Crystal & Space group & Case & Functional & Remark & Result \\
\hline
CuAl2Cr3Se8(11-20) slab & R3m, No. 160 & - & ML-r2SCAN & - & valence band maximum below the vacuum level 5.4 eV \\
Ca2MgWO6 & P21/c & F on O's site, in the growth that favours it most & ML-r2SCAN with HSE06 band edges & further charges may be stable & defect formation energy E^f for a mid-gap Fermi level -0.6 eV \\
AsC(100) slab & Fm-3m, No. 225 & - & ML-r2SCAN & - & E_vac − EF 4.7 eV \\
amorphous In0.69Mg0.17Ge0.14O1.485 & - & - & ML-r2SCAN & a learned potential made the glass & DC dielectric constant 14 \\
SnSi2O6 & C2/c, No. 15 & - & ML-r2SCAN+rVV10, without spin-orbit coupling, averaged at 300 K, over all directions & - & mean hole effective mass mh* 4 m_0 \\
Ga0.875Al0.125As–InP heterointerface on InP(110) & - & - & ML-HSE06+SOC & this method failed a lab check & CBM of InP relative to Al0.125Ga0.875As 0.2 eV \\
Ta(110)–fluorite-structured CdF2(110) interface & - & - & ML-r2SCAN+rVV10 with HSE06 band edges & - & n-type barrier height 0.0 eV \\
hexagonal AuSn(10-10)/high-temperature BaGeO3(001) interface & - & - & ML-r2SCAN+rVV10 & this method failed a lab check & work of interfacial separation 0.5 J/m² \\
Mg3PdGe3Si & R3, No. 146 & - & ML-r2SCAN & - & shear modulus G 28 GPa \\
CaBe5Sb4 & R3m, No. 160 & - & ML-r2SCAN & - & shear modulus G 35 GPa \\
BaAl2Pa2O9 & P2, No. 3 & Al vacancy, in the growth that favours it most & ML-r2SCAN with HSE06 band edges & further charges may be stable & defect formation energy E^f for a mid-gap Fermi level 2.1 eV \\
AgZrTeO6 & C2, No. 5 & - & ML-r2SCAN & - & effective mass of electrons 3 m_0 \\
a-Zn21.2Y11.1Ga6.6In5.3O55.8 & - & - & ML-r2SCAN & a learned potential made the glass & DC dielectric constant 15 \\
InP0.6875Sb0.3125/GaSb on InAs(110) & - & - & ML-HSE06+SOC & this method failed a lab check & CBM of GaSb relative to InP0.6875Sb0.3125 0.6 eV \\
Fm-3m LaN(100) on P31c Si3N4(10-10) & - & - & ML-r2SCAN+rVV10 with HSE06 band edges & - & VBM of LaN relative to Si3N4 1.3 eV \\
V3Si on c-BN(001) & - & - & ML-r2SCAN with HSE06 band edges & this method failed a lab check & n-type barrier height 3.2 eV \\
Si0.875Ge0.125/AlAs0.6875Sb0.3125 on Si0.25Ge0.75(001) & - & - & ML-HSE06+SOC & this method failed a lab check & CBM of AlAs0.6875Sb0.3125 relative to Si0.875Ge0.125 0.4 eV \\
Ca(111)–wurtzite-structured AlN(10−10) interface & - & - & ML-r2SCAN+rVV10 & this method failed a lab check & work of separation (WoS) 1.7 J/m² \\
SrGaIrO6(0001) slab & P312, No. 149 & - & ML-r2SCAN & - & specific surface energy 0.8 J/m² \\
Sm2V8Zn17Mo6(01-18) slab & R-3m, No. 166 & - & ML-r2SCAN & - & r2SCAN-calculated adsorption energy E_ads for NH3 -1.3 eV \\
Ra3Ta2O8(010) slab & C2/c, No. 15 & - & ML-RPBE & - & RPBE-calculated sulfur adsorption energy ΔE_S* 0.5 eV \\
La4BiO4I(110) slab & Cmmm, No. 65 & - & ML-r2SCAN & - & valence band maximum below the vacuum level 2.9 eV \\
β-AlGaO3–β-Al1.5In0.25Ga0.25O3 heterointerface on β-Al0.75Ga1.25O3(−201) & - & - & an ML model of a dielectric-dependent hybrid+SOC & this method failed a lab check & CBM of β-Al1.5In0.25Ga0.25O3 relative to β-AlGaO3 0.1 eV \\
amorphous Sb13Si10Se77 & - & - & ML-r2SCAN with HSE06's shift & a learned potential made the glass; this method failed a lab check & estimated optical band gap (Tauc) 1.4 eV \\
Al0.1875In0.8125As–GaSb heterointerface on GaSb(001) & - & - & ML-HSE06+SOC & this method failed a lab check & CBM of GaSb relative to In0.8125Al0.1875As 0.7 eV \\
a-Hf26.7Mg7.2Y2.2O63.9 & - & - & ML-r2SCAN+rVV10 & a learned potential made the glass & energy of formation -3.6 eV/atom \\
Ti2Ge3Te3W & P4/mmm & - & ML-r2SCAN & - & shear modulus G 44 GPa \\
Ca6Y3ScTe8Se4 & P3m1, No. 156 & - & ML-r2SCAN & - & effective hole mass 0.5 m_0 \\
Ca2Zn3InCu2Au2 & Cmmm, No. 65 & - & ML-r2SCAN & - & intraband plasma frequency 5.6 eV \\
YLu3O6 & Ia-3, No. 206 & O vacancy diffusion, ion charge: -2, path: the easiest & ML-r2SCAN on a learned potential's paths & - & migration barrier Em 1.0 eV \\
TlCu2AsS4 & P-1, No. 2 & - & ML-r2SCAN & - & effective mass of electrons 0.7 m_0 \\
BaSrCdAs2 & Cmc2_1, No. 36 & - & ML-r2SCAN and r2SCAN+rVV10 & - & static relative permittivity 17 \\